Throughout this document, values are a machine-learned model's estimates of what the named functional would produce, not calculations or measurements. Some random noise has been added.

Method: ML-estimated r2SCAN; property: bulk-to-interface transfer energy (dopant energy at the best interface site minus that in the semiconductor); structure: an extra aluminum atom between lattice sites in the interfacial region of Ni2Ge (Co2Si type)/Ge(100) (remark: an idealized interface); value: -2.3 eV.
With exchange and correlation described by ML-estimated r2SCAN, the segregation energy (energy change on moving the dopant from inside the semiconductor to its most stable interface site) for interstitial sulfur at the Sn/Ge(100) interface (remark: an idealized interface) is -2.27 eV.
In ML-estimated r2SCAN, the interfacial dopant segregation energy associated with one cobalt atom in an interstitial position at the plane of contact between Ti (hcp) and SiGe(110) (remark: an idealized interface) is -2.8 eV.
Property: segregation energy per dopant atom; system: a single indium atom replacing Si at the plane of contact between Cu and Si(100) (remark: an idealized interface); ML-estimated r2SCAN value: -0.9 eV.
